Estimated by a model fitted to DFT

| Crystal | Method | Remark | Ideal work of separation [J/m2] |
|---|---|---|---|
| trigonal Ti6O(0001) on top of cubic ZrO2(110) | ML-r²SCAN+rVV10 | this method failed a lab check: work of separation | 3 |
| hexagonal Pt2B(0001) on top of trigonal Ti3O(0001) | ML-r²SCAN+rVV10 | - | 5.96 |
| P6/mmm TaB2(10-11) on C2/m CuAl(11-2) | ML-r²SCAN+rVV10 | - | 2.61 |
| orthorhombic CaTiO3(010) on top of cubic KMgF3(100) | ML-r²SCAN+rVV10 | - | 1.85 |